ML-r2SCAN gives Sn3MnSr (space group P63/mmc, no. 194) a wavelength (dip in reflectance) of 514 nm.

ML-r2SCAN gives strontium disilicide (SrSi2) (space group I-42m, no. 121) a wavelength (dip in reflectance) of 470 nm.

ML-r2SCAN predicts that BaZr5Ru6 (space group Cmmm) has a wavelength (dip in reflectance) of 468 nm.

ML-r2SCAN gives AlPdNa (space group C2/m, no. 12) a wavelength (dip in reflectance) of 424 nm.

ML-r2SCAN predicts that Rh2Zr2Sr (space group C2/m, no. 12) has a wavelength (dip in reflectance) of 502 nm.

ML-r2SCAN gives Ga2Fe2ZrC (space group P4/mmm, no. 123) a wavelength (dip in reflectance) of 463 nm.

ML-r2SCAN predicts that Al2ZnY (space group P4/mmm, no. 123) has a wavelength (dip in reflectance) of 724 nm.

ML-r2SCAN gives Li9Mg8Ni2 (space group Cmmm) a wavelength (dip in reflectance) of 583 nm.

ML-r2SCAN predicts that Ir6Mg5Ge (space group Immm, no. 71) has a wavelength (dip in reflectance) of 642 nm.

ML-r2SCAN gives SrGe2Au (space group Cmcm, no. 63) a wavelength (dip in reflectance) of 492 nm.

ML-r2SCAN gives Al8Mn4Lu (space group I4/mmm, no. 139) a wavelength (dip in reflectance) of 481 nm.

ML-r2SCAN predicts that LiSc3Te4 (space group I4/mmm) has a wavelength (dip in reflectance) of 704 nm.

ML-r2SCAN predicts that Pt4YGe2 (space group P42/mnm, no. 136) has a wavelength (dip in reflectance) of 515 nm.

ML-r2SCAN predicts that TlRhLa (space group Pnma, no. 62) has a wavelength (dip in reflectance) of 586 nm.

ML-r2SCAN gives AlPdIr3Nb (space group C2/m, no. 12) a wavelength (dip in reflectance) of 549 nm.

ML-r2SCAN predicts that Zn2Al2LaBa (space group P-3m1, no. 164) has a wavelength (dip in reflectance) of 530 nm.

ML-r2SCAN gives PdMg2Au (space group Cmcm) a wavelength (dip in reflectance) of 475 nm.

ML-r2SCAN gives Mg4C2SbAs (space group P-6m2, no. 187) a wavelength (dip in reflectance) of 468 nm.

ML-r2SCAN predicts that SrY2In3 (space group P4/mmm) has a wavelength (dip in reflectance) of 606 nm.

ML-r2SCAN gives Ir3CuZnU2S4 (space group P4/nmm, no. 129) a wavelength (dip in reflectance) of 503 nm.

ML-r2SCAN gives PbBiAgCe3S8 (space group P4/mmm, no. 123) a wavelength (dip in reflectance) of 529 nm.

ML-r2SCAN gives MgNbIn4 (space group I4/mcm) a wavelength (dip in reflectance) of 565 nm.

ML-r2SCAN gives SeRu4SbAs2 (space group P4/mmm, no. 123) a wavelength (dip in reflectance) of 558 nm.

ML-r2SCAN gives NiAuCaSi2 (space group I-4m2, no. 119) a wavelength (dip in reflectance) of 532 nm.